Estimates for ideal, clean interfaces

1. PbFCl-type LaSF(001) with a hexagonal YSF(10-10) overlayer: estimated r2SCAN+rVV10 W_sep 0.48 J m⁻²
2. P63/mmc Ru2B3(10-12) on Pm-3m Pd3Sn(100): estimated r2SCAN+rVV10 W_sep 4.22 J m⁻²
3. hexagonal PdTe(0001) with a cubic VN(100) overlayer: estimated r2SCAN+rVV10 W_sep 1.49 J m⁻²
4. antifluorite Ir2P(110) with a B32 LiGa(111) overlayer: estimated r2SCAN+rVV10 W_sep 2.59 J m⁻²
5. hexagonal perovskite Ba5Nb4O15(0001) with a cubic FeNi3(111) overlayer: estimated r2SCAN+rVV10 (remark: this method failed a lab check: work of separation) W_sep 0.67 J m⁻²
6. body-centered cubic Li(100) with a cubic LaMg2(110) overlayer: estimated r2SCAN+rVV10 W_sep 1.26 J m⁻²
7. I-42d CuGaS2(101) on Fm-3m NaCl(110): estimated r2SCAN+rVV10 W_sep 0.42 J m⁻²
8. Im-3m Nb(100) on Pm-3n Nb3Au(100): estimated r2SCAN+rVV10 W_sep 4.44 J m⁻²
9. MoSi2-type OsAl2(101) with a cubic MgAg(111) overlayer: estimated r2SCAN+rVV10 (remark: this method failed a lab check: work of separation) W_sep 2.56 J m⁻²
10. tetragonal CuAl2(101) with a hexagonal Pt2Si3(10-10) overlayer: estimated r2SCAN+rVV10 W_sep 2.29 J m⁻²
11. cubic TlBr(110) with an antiferroelectric PbZrO3(001) overlayer: estimated r2SCAN+rVV10 W_sep 0.6 J m⁻²
12. body-centered cubic K(100) with a tetragonal ZrAl3(001) overlayer: estimated r2SCAN+rVV10 W_sep 0.88 J m⁻²
13. rock-salt ThGe(100) with a cubic TbHg(100) overlayer: estimated r2SCAN+rVV10 W_sep 2.06 J m⁻²
14. face-centered cubic Pt(100) with a tetragonal TiH2(101) overlayer: estimated r2SCAN+rVV10 W_sep 4.35 J m⁻²
15. cubic Bi2Sn2O7(110) with a cubic RuAl(110) overlayer: estimated r2SCAN+rVV10 (remark: this method failed a lab check: work of separation) W_sep 1.58 J m⁻²
16. R-3m YOF(01-12) on F-43m ZnS(111)A: estimated r2SCAN+rVV10 W_sep 0.92 J m⁻²
17. tetragonal AlInAs2(100) [zincblende (110)] with a hexagonal Mg(0001) overlayer: estimated r2SCAN+rVV10 (remark: this method failed a lab check: work of separation) W_sep 1.04 J m⁻²
18. Bi2O3(−101)/Mo(110) interface: estimated r2SCAN+rVV10 (remark: this method failed a lab check: a work of adhesion's change between two substrates) W_sep 2.06 J m⁻²
19. fcc Cu(100) with a hexagonal TaSi2(0001) overlayer: estimated r2SCAN+rVV10 W_sep 3.55 J m⁻²
20. P-3m1 Sc2C(0001) on P63/mmc AlTi4N3(0001): estimated r2SCAN+rVV10 W_sep 3.15 J m⁻²
21. tetragonal MnF2(110) with a trigonal Co2AlSi2(0001) overlayer: estimated r2SCAN+rVV10 (remark: this method failed a lab check: work of separation) W_sep 0.78 J m⁻²
22. P6/mmm AlB2(10-11) on Fm-3m NaI(100): estimated r2SCAN+rVV10 (remark: this method failed a lab check: work of separation) W_sep 0.31 J m⁻²
23. β-Li3Sb(100) with a hexagonal Sm(0001) overlayer: estimated r2SCAN+rVV10 (remark: this method failed a lab check: work of separation) W_sep 1.17 J m⁻²
24. I41/amd Mo2N(001) on Fd-3m Si(100): estimated r2SCAN+rVV10 (remark: this method failed a lab check: work of separation) W_sep 2.9 J m⁻²
25. Pd(111) on Ga2O3(0001) (corundum structure): estimated r2SCAN+rVV10 (remark: this method failed a lab check: a work of adhesion's change between two substrates) W_sep 1.45 J m⁻²
26. cubic RbF(100) with a cubic CdSe(100) overlayer: estimated r2SCAN+rVV10 W_sep 0.37 J m⁻²
27. orthorhombic BiNbO4(010) with a L12-ordered CuAu3(111) overlayer: estimated r2SCAN+rVV10 (remark: this method failed a lab check: work of separation) W_sep 0.54 J m⁻²
28. Fm-3m ThP(100) on Pa-3 PdAs2(100): estimated r2SCAN+rVV10 W_sep 1.79 J m⁻²
29. SiO2(100) [P4_12_12] with a rhombohedral GeTe(11-20) overlayer: estimated r2SCAN+rVV10 W_sep 1.42 J m⁻²
30. P63/mcm Y5Si3(10-10) on I4/mmm Ba3In2O6(001): estimated r2SCAN+rVV10 (remark: this method failed a lab check: work of separation) W_sep 1.78 J m⁻²
31. Pm-3m ThRh3(110) on Pa-3 PdAs2(100): estimated r2SCAN+rVV10 W_sep 3.32 J m⁻²
32. cubic BaZrO3(110) with a cubic YIr2(110) overlayer: estimated r2SCAN+rVV10 (remark: this method failed a lab check: work of separation) W_sep 1.76 J m⁻²